Estimated by a model fitted to DFT

ML-predicted HSE06 run on cubic In2O3, Se_O-Fe_i pair (remark: shallow levels aren't counted) finished: +8/+5 ionization level above the VBM = 0.09 eV
ML-estimated HSE06 run on wurtzite ZnO, Be_Zn-Si_Zn complex finished: neutral binding energy = 0.03 eV
surrogate HSE06 run on germanium, Zn on Ge's site next to Zn on Ge's site finished: defect-pair binding energy for Zn_Ge(-2) + Zn_Ge(-2) + 3 h⁺ → Zn_Ge–Zn_Ge(-1) = -0.11 eV
ML-predicted HSE06 run on Hf0.5Zr0.5O2 in hafnia's polar orthorhombic form, with Hf and Zr in alternate (001) planes, one Mg atom in place of a host Hf atom as a nearest neighbour of Te at a site normally held by O (remark: shallow levels aren't counted) finished: ε(0/-2) above the valence band maximum = 2.58 eV
surrogate r2SCAN run on InGaAs2, +4 state of W_int, ordered zinc-blende finished: migration barrier = 1.41 eV
ML-predicted HSE06 run on CaF2 in Fm-3m, Ta migration by the interstitial mechanism, fluorite-type, charge +2 finished: activation energy for migration = 2.15 eV
surrogate HSE06 run on fluorite CeO2, C_Ce-Ge_Ce pair finished: binding energy with the Fermi level at mid-gap = 0.84 eV
ML-HSE06 run on α-Al2O3, complex of the F_O substitutional defect and substitutional As on the O site at nearest-neighbour separation (remark: shallow levels aren't counted) finished: ε(+3/+2) referenced to the valence band edge = 1.42 eV
estimated HSE06 run on diamond cubic Si in Fd-3m, nearest-neighbour configuration of a single Be interstitial and one Cr atom in an interstitial position finished: binding energy (positive if they attract) (Be_i(+1) + Cr_i(+1) → Be_i–Cr_i(+2)) = 0.39 eV
ML-predicted r2SCAN run on garnet Y3Al5O12, interstitially diffusing Cr carrying total charge +3 finished: long-range migration barrier = 1.18 eV
ML-HSE06 run on cubic InP in F-43m, nearest-neighbour pair of S substituting for P and a single F atom replacing P finished: binding energy when E_F lies at the valence band's top = -0.4 eV
surrogate r2SCAN run on Y2O3 in Ia-3, interstitial Te atoms in charge state +2, bixbyite finished: migration energy = 1.47 eV
surrogate HSE06 run on zinc-blende ZnSe in F-43m, Sn_Zn substitutional defect paired with the Na_Zn substitutional defect at nearest-neighbour distance finished: neutral-state association energy = 1.98 eV
ML-HSE06 run on α-quartz SiO2, N_O-O_i pair finished: binding energy with pair and constituents neutral = 2.02 eV
ML-predicted HSE06 run on 2H-MoS2, Al_Mo substitutional defect and substitutional Al on the Mo site side by side finished: pair binding energy for a Fermi level at the valence band's top = 0.24 eV
ML-predicted HSE06 run on wurtzite GaN, one Ni atom in an interstitial position adjacent to the Sr-on-Ga substitution (remark: shallow levels aren't counted) finished: thermodynamic 0/-1 level above the valence band = 2.4 eV